ML estimates for real and hypothetical materials (not simulated directly).

When the (001) surface of Co5Cu10Sn5Te12Se8 (space group I-42m) is calculated with ML-r²SCAN+rVV10, the ionization energy is 5.02 eV. When In2Bi4SeS7I2(010) (space group P-1) is calculated with ML-r²SCAN+rVV10, the ionization energy is 6.25 eV. When the (010) surface of BiFeO3 (space group Pnma) is calculated with ML-DFT-r2SCAN, the ionization energy is 5.00 eV. When a (100) slab of Cs2Hf3O6(O2) (space group C2/m) is calculated with ML-DFT-r2SCAN, the ionization energy is 2.93 eV. We ran ML-r²SCAN+rVV10 on ordered Mg0.5Zn0.5S(102) (space group I-42d) and found that its ionization energy is 6.52 eV. We ran ML-r²SCAN+U+rVV10 on a (11-20) slab of lithium aluminum hexafluoride (Li3AlF6) (space group R-3) and found that its ionization energy is 8.71 eV. When Ba2AsO3N(013) (space group Pnma) is calculated with ML-DFT-r2SCAN, the ionization energy is 4.61 eV. When Cs2SnSe4(101) (space group Pnma) is calculated with ML-r²SCAN+rVV10, the ionization energy is 4.39 eV.